Machine-learning estimates, not calculations

surrogate r2SCAN+rVV10 predicts that the P6/mmm NbAu₂ (101̄1)/Im3̄m W (110) interface has a work of separation of 4.8 J/m². surrogate r2SCAN+rVV10 predicts that Pm-3m ScPd3(100) on R-3c Zr3O(0001) has a work of separation of 4.5 J/m². surrogate r2SCAN+rVV10 gives the C2/m Ni₃Sn₄ (001)/Cmcm VB (010) interface a work of separation of 3.3 J/m². surrogate r2SCAN+rVV10 predicts that P63mc BeO(11-20) on P63mc CdS(10-10) has a work of separation of 0.3 J/m². surrogate r2SCAN+rVV10 gives Sn-terminated orthorhombic perovskite-type CaSnO₃ (010) covered by Au (111) (remark: this method failed a lab check: a work of adhesion's change between two substrates) a work of separation of 1.1 J/m². surrogate r2SCAN+rVV10 gives the I4/mmm NbGa₃ (001)/Fm3̄m Co₂MnSn (100) interface a work of separation of 3.8 J/m². surrogate r2SCAN+rVV10 predicts that the Fm3̄m Cu (100)/P6/mmm TiB₂ (0001) interface has a work of separation of 4.7 J/m². surrogate r2SCAN+rVV10 predicts that the Pnma NiGe (101)/Fm3̄m HfO₂ (110) interface (remark: this method failed a lab check: work of separation) has a work of separation of 1.3 J/m². surrogate r2SCAN+rVV10 gives the Im3̄m Mo (111)/I4/mmm ZrH₂ (101) interface a work of separation of 2.8 J/m². surrogate r2SCAN+rVV10 gives the R3̄m B₁₃C₂ (011̄2)/Pnma BaBr₂ (001) interface (remark: this method failed a lab check: work of separation) a work of separation of 0.9 J/m². surrogate r2SCAN+rVV10 predicts that the P6/mmm SrPd₅ (0001)/P4₂/mnm ZnSb₂O₆ (101) interface (remark: this method failed a lab check: work of separation) has a work of separation of 1.7 J/m². surrogate r2SCAN+rVV10 predicts that the P6₃/mmc MoTe₂ (0001)/R3̄m RbSmS₂ (112̄0) interface has a work of separation of 0.3 J/m². surrogate r2SCAN+rVV10 gives the P4₁2₁2 TeO₂ (101)/R3̄c GaBO₃ (101̄1) interface a work of separation of 0.8 J/m². surrogate r2SCAN+rVV10 predicts that B-type pentoxide-type Ta₂O₅ (100) covered by Pt (001) (remark: this method failed a lab check: a work of adhesion's change between two substrates) has a work of separation of 1.2 J/m². surrogate r2SCAN+rVV10 gives C2/m Hf2Te(001) on P63/mcm Hf5Si3(10-10) a work of separation of 2.5 J/m². surrogate r2SCAN+rVV10 gives the Pnma SrRuO₃ (010)/Pm3̄m TbMg (100) interface a work of separation of 5.8 J/m². surrogate r2SCAN+rVV10 predicts that Sb(0001) on TaC(110) (rock salt structure) (remark: this method has passed no lab check, and failed one on pairs that react) has a work of separation of 1.5 J/m². surrogate r2SCAN+rVV10 gives the Fm3̄m ThSe (100)/P6/mmm AlB₂ (101̄2) interface a work of separation of 2.5 J/m². surrogate r2SCAN+rVV10 predicts that the Ccce AuSn₄ (110)/P6₃/m Nb₃Se₄ (101̄0) interface has a work of separation of 1.2 J/m². surrogate r2SCAN+rVV10 gives the R3̄m Bi (011̄2)/R3̄m NaHF₂ (112̄0) interface (remark: this method failed a lab check: work of separation) a work of separation of 0.2 J/m². surrogate r2SCAN+rVV10 gives the Fm3̄m Pt (111)/Pm3̄m TlCl (100) interface (remark: this method failed a lab check: work of separation) a work of separation of 0.8 J/m². surrogate r2SCAN+rVV10 gives the Im3̄m V (110)/P6₂22 NbSi₂ (101̄1) interface a work of separation of 4.6 J/m². surrogate r2SCAN+rVV10 predicts that the R3̄c Ni₃C (011̄2)/Cmcm CaTi₂O₄ (010) interface has a work of separation of 2.6 J/m². surrogate r2SCAN+rVV10 predicts that the F4̄3m BeS (100)/Cmcm SnSe (010) interface has a work of separation of 0.5 J/m².